Estimates, from a fitted model

cubic ytterbium hafnium oxide Yb2Hf2O7 (Fm-3m); ML-estimated elastic stiffness c_12; 106 GPa
Take the ML-estimated elastic constant C12 of hexagonal GdSiSn (P6_3mc) to be 55 GPa.